Source of all values: a machine-learned model estimating the named method's output, not calculations or measurements. Some random noise has been added.

In the ML-estimated r2SCAN description of sulfur at an interstitial site sitting between the Re film and the Ge(001) surface (remark: an idealized interface), the dopant segregation energy is -2.1 eV.
With the ML-estimated r2SCAN functional, the segregation energy (negative when the best interface site is more stable than a site inside the semiconductor) for the a-Zr₀.₆Tm₀.₄O₁.₅₄N₀.₁₇/Si(001) heterointerface hosting gallium on a host lattice site (remark: an idealized interface; a learned potential made the glass) works out to -1.0 eV.
In ML-estimated r2SCAN, the interface segregation energy associated with the Ag_i defect in the interfacial region of Y (hcp)/Ge(111) (remark: an idealized interface) is -3.0 eV.
Using ML-estimated r2SCAN, we find that the segregation energy (best interface site versus semiconductor bulk, negative values favour pile-up) for the platinum interstitial at the boundary between Si(001) and a film of Cu₂As (remark: an idealized interface) is -0.7 eV.
Based on ML-estimated r2SCAN, the segregation energy (negative when the best interface site is more stable than a site inside the semiconductor) for bismuth at a site normally held by Si at the interface between PdGa₅ and Si(001) (remark: an idealized interface) is estimated at about -1.3 eV.
Checked the ML-estimated r2SCAN segregation energy (best interface site versus semiconductor bulk, negative values favour pile-up) for a single chlorine interstitial sitting between the Re film and the Ge(110) surface (remark: an idealized interface) and got -3.1 eV.
In this work, the dopant segregation energy (best interface site relative to the semiconductor interior, negative if the interface is preferred) for one carbon atom in place of a host Si atom located at the Si(001)/ScCu boundary (remark: an idealized interface) at the ML-estimated r2SCAN level is about -1.6 eV.
At the ML-estimated r2SCAN level, the best-site segregation energy (interface minus semiconductor interior) for a substitutional tellurium atom at an interface site in the Os/Ge(001) stack (remark: an idealized interface) is -1.80 eV.
The entry for the carbon-on-Ge substitution sitting between the YSb film and the Ge(001) surface (remark: an idealized interface) records the ML-estimated r2SCAN minimum segregation energy (interface minus semiconductor interior, at the most favourable site) as -0.4 eV.
For a single titanium interstitial at the interface that Ge(001) forms with NiSi₂ (remark: an idealized interface), we find the ML-estimated r2SCAN dopant segregation energy (positive if the dopant prefers the semiconductor interior to every interface site) to be -2.6 eV.
The segregation energy (minimum dopant energy over interface sites minus its energy within the semiconductor) for the antimony-on-Si substitution at the Cu₃Se₂/Si(110) interface (remark: an idealized interface), according to ML-estimated r2SCAN, is -1.0 eV.
With exchange and correlation described by ML-estimated r2SCAN, the bulk-to-interface transfer energy (dopant energy at the best interface site minus that in the semiconductor) for an interstitial tungsten atom at the a-Ta₀.₇La₀.₃O₂.₂/Si(001) interface (remark: an idealized interface; a learned potential made the glass) is 0.55 eV.
For reference, the ML-estimated r2SCAN bulk-to-interface transfer energy (dopant energy at the best interface site minus that in the semiconductor) for a single phosphorus atom replacing Si sitting between the Li film and the Si(111) surface (remark: an idealized interface) is -0.8 eV.
We consider substitutional selenium on the Si site placed at the Sr-on-Si(110) interface (remark: an idealized interface), for which the ML-estimated r2SCAN segregation energy (best interface site versus semiconductor bulk, negative values favour pile-up) is -4.5 eV.
